Estimates, from a fitted model

For each compound: ML-estimated formation energy [eV per atom]; ML-estimated volume modulus [gigapascals]; ML-estimated Debye temperature [kelvins]; ML-estimated Young's modulus E [GPa]
Ga2PbSO7 | -1.8, 61, 320, 76
Ba4ZnCl2O12 | -1.8, 59, 286, 65
Li2MgF4 | -3.5, 68, 582, 92
ZrPt2 | -1.0, 200, 248, 177
Ni1.02O0.4S1.6 | -0.54, 80, 385, 122
Ni2Cd | -0.02, 140, 299, 135
CaHfSe3 [Pnma] | -1.8, 61, 244, 76
MgAuPF10 | -2.5, 16, 226, 29.3
ZrN0.504Br0.056 | -1.4, 170, 387, 209
K2Li3Mn2Tc3O20 | -1.5, 24, 268, 30.3
AlSe | -1.0, 30, 243, 45.1
Tl2ZnGeSe4 | -0.49, 28, 161, 34.5
As2Ba2O5 | -2.4, 46, 271, 62
CaHoSiO4F | -3.7, 120, 495, 153
Na6PrAs3 | -0.74, 34, 283, 47.3
Nd0.3Gd0.7CoO2.985 [Pnma] | -2.6, 180, 485, 235
ErFe4Al8 | -0.39, 120, 504, 196
La3Ce3Ga4O15 | -3.2, 130, 401, 147
RhPt2 | 0.01, 280, 311, 247
MnGa4Se7 | -0.78, 43, 230, 53
PdSn5 | -0.24, 67, 213, 71
PtI2Cl2 | -0.38, 21, 135, 24.8
Nd2MoO6 | -3.1, 110, 367, 126
SiB | -0.07, 150, 909, 302
Na3Si4H15O5 | -0.80, 14, 343, 22.3
Fe2SeO2 | -1.1, 90, 332, 90
Cl6Na2Ti | -1.9, 16, 211, 20.6
In3Ag3Te2S4 | -0.45, 46, 183, 39.9
Si2Ru [Fm-3m] | -0.45, 200, 532, 228
Mn3Cd3AsN3 | -0.22, 100, 319, 133
H2N2O4 [P21/c] | -0.36, 13, 259, 19.3
CoIBr | -0.51, 14, 127, 19.7